Estimates, from a fitted model

# ML-estimated C11 [gigapascals]; ML-estimated bulk modulus [GPa]
CoAlTm 152 90
Cr2AgK3O8 53 34
Ag0.65Sn0.35 110 79
Sr3SiP2Rh2O13 156 100
La0.95Sr0.05RhP5 187 110
Co3Br 129 63
Al0.8Mn1.58Co4.74W0.88 263 190
SmFe4Al8 253 120
Al0.89Sc0.11N 335 190
Cd3Ti2Yb2S3O19 157 90
Hf0.76Y0.24O1.909 [Fm-3m] 370 180
Co0.67Mn3.33 177 120
GdOI 104 38
Rb3La0.92Ce0.08Te2O9 122 66
ZnLi3Sr3Cl11 48.9 31
Ti0.32V0.68 164 140
V0.97W0.03 240 170
Rb2SeBr6 22.1 16
KCuI3 [Pm-3m] 22.1 15
Yb4Zr2Co2O13 304 170
PbMg0.19Nb0.81O3 [Pm-3m] 170 100
HfZn 156 110
Hf2RbScDy2O9 275 150
Fe12EuO19 [P63/mmc] 292 190